1. tetragonal PdGeAuAl [P4mm]: ML-DFT (r2SCAN) transverse sound velocity 1.53 km/s
2. tetragonal Pd9Sc2Ca [P4/mmm]: ML-DFT (r2SCAN) transverse sound velocity 2.29 km/s
3. orthorhombic Ti2SrCa [Amm2]: ML-DFT (r2SCAN) transverse sound velocity 2.24 km/s
4. tetragonal Pt5Pd5Sn2Al3Mn5 [I-4m2]: ML-DFT (r2SCAN) transverse sound velocity 2.06 km/s
5. hexagonal MgAuSr [P-62m]: ML-DFT (r2SCAN) transverse sound velocity 1.64 km/s
6. rhombohedral LaP2Se6 [R3]: ML-r²SCAN+rVV10 transverse sound velocity 1.174 km/s
7. NiPdTaO3 [P21/m]: ML-DFT (r2SCAN) transverse sound velocity 2.38 km/s
8. tetragonal Ga8RhMg2 [P4/mmm]: ML-DFT (r2SCAN) transverse sound velocity 1.79 km/s
9. monoclinic Al2Pt4PdY [Pm]: ML-DFT (r2SCAN) transverse sound velocity 2.09 km/s
10. triclinic BaMoPa2O8 [P-1]: ML-r²SCAN+U transverse sound velocity 2.67 km/s
11. triclinic AlMg2SiB6 [P1]: ML-DFT (r2SCAN) transverse sound velocity 6.25 km/s
12. orthorhombic Al2CaTe4 [Pnma]: ML-DFT (r2SCAN) transverse sound velocity 1.90 km/s
13. rhombohedral Zn2RuSrSc4 [R-3m]: ML-DFT (r2SCAN) transverse sound velocity 2.43 km/s
14. CuCd3InS5 [P1]: ML-r²SCAN+rVV10 transverse sound velocity 2.03 km/s
15. rhombohedral Ir6Zr2SbP [R-3m]: ML-DFT (r2SCAN) transverse sound velocity 2.54 km/s
16. orthorhombic Fe2CrSiC [Cmcm]: ML-DFT (r2SCAN) transverse sound velocity 3.83 km/s
17. rhombohedral Y8Ca3Te11 [R3]: ML-r²SCAN+rVV10 transverse sound velocity 2.36 km/s
18. monoclinic Pb2Na4K3CsO10 [C2]: ML-DFT (r2SCAN) transverse sound velocity 2.13 km/s
19. Rh2OSi [Fm-3m]: ML-DFT (r2SCAN) transverse sound velocity 2.69 km/s
20. tetragonal Mn6O2P [P4/mmm]: ML-DFT (r2SCAN) transverse sound velocity 2.95 km/s
21. orthorhombic Ga5Cu5Y2 [Pmmm]: ML-DFT (r2SCAN) transverse sound velocity 2.94 km/s
22. tetragonal Al3Tb2Si4 [P41212]: ML-DFT (r2SCAN) transverse sound velocity 3.13 km/s
23. monoclinic HgNa4GeAs2Se3S5 [Cc]: ML-r²SCAN+rVV10 transverse sound velocity 1.67 km/s
24. trigonal In2K3Cl9 [P-3m1]: ML-r²SCAN+rVV10 transverse sound velocity 1.80 km/s
25. rhombohedral Ru2Co2Ga2Ti8Gd [R-3m]: ML-DFT (r2SCAN) transverse sound velocity 3.07 km/s
26. cubic Pt8Cu3Co3Zn3Zr3 [F-43m]: ML-DFT (r2SCAN) transverse sound velocity 2.12 km/s
27. monoclinic Al3Pt2Cu2 [C2/m]: ML-DFT (r2SCAN) transverse sound velocity 2.46 km/s
28. orthorhombic Pb3MoFeCO4F10 [Pna21]: ML-r²SCAN+rVV10 transverse sound velocity 1.72 km/s
29. Zr3Ni2Sn3 [Cmcm]: ML-DFT (r2SCAN) transverse sound velocity 2.60 km/s
30. orthorhombic Tl2TePd10Se [I212121]: ML-DFT (r2SCAN) transverse sound velocity 1.60 km/s
31. Ba2Mg4Zn3In [P-4m2]: ML-DFT (r2SCAN) transverse sound velocity 1.86 km/s
32. monoclinic Pd5Zn21Tm14 [Pm]: ML-DFT (r2SCAN) transverse sound velocity 2.03 km/s